Surrogate-model predictions

We ran ML-r²SCAN+rVV10 on Y(0001) on Li2O(111) (antifluorite structure) (remark: this method failed a lab check: a work of adhesion's change between two substrates) and found that its work of separation W$_{sep}$ is 0.58 J/m². We ran ML-r²SCAN+rVV10 on cubic NbO (100) on top of cubic InSb (100) (remark: this method failed a lab check: work of separation) and found that its work of separation W$_{sep}$ is 2.03 J/m². We ran ML-r²SCAN+rVV10 on cubic CoGa (110) on top of cubic CsCl (100) (remark: this method failed a lab check: work of separation) and found that its work of separation W$_{sep}$ is 0.43 J/m². We ran ML-r²SCAN+rVV10 on I4/m Ta4N5(001) on Fm-3m SrS(100) (remark: this method failed a lab check: work of separation) and found that its work of separation W$_{sep}$ is 0.88 J/m². When P63/mcm Ti5Si3(10-10) on Fm-3m Al(111) is calculated with ML-r²SCAN+rVV10, the work of separation W$_{sep}$ is 3.63 J/m². We ran ML-r²SCAN+rVV10 on Pm-3m SrTl(110) on I4/mcm Mo2B(001) and found that its work of separation W$_{sep}$ is 2.26 J/m². When cubic CoSi (110) on top of c-BN (110) is calculated with ML-r²SCAN+rVV10 (remark: this method failed a lab check: work of separation), the work of separation W$_{sep}$ is 1.64 J/m². When Pm-3m VRh3(110) on F-43m CuI(110) is calculated with ML-r²SCAN+rVV10 (remark: this method failed a lab check: work of separation), the work of separation W$_{sep}$ is 1.78 J/m². We ran ML-r²SCAN+rVV10 on cubic CuI (110) on top of orthorhombic LaInO$_3$ (100) and found that its work of separation W$_{sep}$ is 0.84 J/m². We ran ML-r²SCAN+rVV10 on tetragonal Nb$_3$Si (100) on top of B2 ErMg (100) and found that its work of separation W$_{sep}$ is 3.17 J/m². When FeB-type ZrGe (001) on top of CrB-type NiB (110) is calculated with ML-r²SCAN+rVV10, the work of separation W$_{sep}$ is 3.4 J/m². When orthorhombic Y$_4$C$_5$ (010) on top of hexagonal HfB$_2$ (0001) is calculated with ML-r²SCAN+rVV10, the work of separation W$_{sep}$ is 4.37 J/m². We ran ML-r²SCAN+rVV10 on rutile RuO$_2$ (100) on top of fcc Ag (100) and found that its work of separation W$_{sep}$ is 1.26 J/m². When hexagonal Ti (10-10) on top of rhombohedral Ni$_3$C (01-12) is calculated with ML-r²SCAN+rVV10, the work of separation W$_{sep}$ is 5.42 J/m². When orthorhombic CoGe$_2$ (110) on top of tetragonal TiAlN$_2$ (001) [rock salt (100)] is calculated with ML-r²SCAN+rVV10, the work of separation W$_{sep}$ is 2.81 J/m². When tetragonal TaO$_2$ (100) on top of zinc-blende AlSb (111)B is calculated with ML-r²SCAN+rVV10 (remark: this method failed a lab check: work of separation), the work of separation W$_{sep}$ is 0.73 J/m².